ML-HSE predicts that the (0001) surface of YBO3 in R-3 (from the bulk band edges) has an IP of 6.47 eV.
an ML model of the study of a defect (r²SCAN+rVV10, against HSE06's band edges) gives the H_{i} defect in Na2CaCdAs2 in Pmc21, orthorhombic (remark: further charges may be stable) an E_form (mid-gap Fermi level, growth conditions favoring the defect) of 1.26 eV.
ML-HSE gives the (110) KNa2BiO4 surface in P2/c, monoclinic (from the bulk band edges) an IP of 5.38 eV.
ML-r²SCAN+rVV10 gives P6422 TaSi2(0001) on Pm-3m ScF3(100) (remark: this method failed a lab check) a work of separation of 0.70 J/m².
ML-r²SCAN predicts that the (11-20) surface of BaSn4Sb2 in R-3m has an electron work function of 3.77 eV.
ML-r²SCAN gives Mg2Ho3LuO8 in C2/m, monoclinic (remark: without LO-TO splitting) a highest optical phonon frequency at Γ of 647 cm^-1.
ML-r²SCAN predicts that Al with Li in solid solution (500 K) has a free energy change per solute atom on segregation from the bulk to grain boundaries of -0.22 eV.
ML-r²SCAN predicts that LiNi3O6 in C2/m has an incompressibility of 89 GPa.
ML-r²SCAN gives the (Ir_Cr + Cr_Ir) defect complex in CrIrTe in Cmcm, orthorhombic (charge: 0) a formation energy of a close antisite pair of 1.54 eV.
ML-r²SCAN predicts that WPd3In3Y2 in Cmmm, orthorhombic has a formation energy from the elements of -0.56 eV/atom.
ML-r²SCAN+rVV10 with HSE06 band edges predicts that Ga(010)/antifluorite-type Na2O(110) has a barrier height ΦBn of 0.41 eV.
ML-HSE06 with spin–orbit coupling gives the AlGaAs (Al content 68.75%)/Al0.25Ga0.75As0.875P0.125 interface, pseudomorphic on InP(001) (remark: this method failed a lab check) a barrier height for electrons going from Al0.6875Ga0.3125As to Al0.25Ga0.75As0.875P0.125 of -0.21 eV.